Predictions of a model fitted to DFT for possibly hypothetical materials (not calculations):

| crystal | space group | theory | elastic tensor component C44 [GPa] |
|---|---|---|---|
| Li1 Mn1 Te2 | No. 156 | ML-r2SCAN | 7.8 |
| S4 Sc1 Zr2 | No. 8 | ML-r2SCAN | 55.7 |
| Ag4 Ir2 La3 Zn6 | No. 2 | ML-r2SCAN | 30.1 |
| Ga1 Mn1 Zn6 | No. 38 | ML-r2SCAN | 35.6 |
| In2 Mg11 Sn1 Zn9 | No. 12 | ML-r2SCAN | 22.0 |
| Ni3 Ru4 | No. 230 | ML-r2SCAN | 171.0 |
| alpha-SmB₃O₆ | - | ML-r2SCAN | 49.5 |
| ScCoAs | Pnma | ML-r2SCAN | 94.4 |